# Surrogate-model predictions (not simulated directly)

ML-DFT (r2SCAN) gives Ti6PtZn5 in Cmmm a highest plasma frequency of 3.08 eV.
ML-r2SCAN shifted to the HSE06 gap predicts that Th₂CdMo₃P₂O₁₁ in P1, #1 has a refractive index at long wavelengths of 2.30.